Surrogate-model predictions for real and hypothetical materials:

Compound & Functional & Remark & Estimated bandgap with tail states [eV] \\
\hline
amorphous Ga$_{0.57}$Sc$_{0.23}$La$_{0.2}$O$_{1.5}$ & ML-DFT-HSE06 & a learned potential made the glass & 4.7 \\